According to ML-r²SCAN, Al3Pt4SiY2 [P-4m2, tetragonal] has a bulk modulus of 147 GPa. According to ML-r2SCAN+rVV10, C18H12Br2Se4 [P21/c] has a mean electron mass of 3 m_e.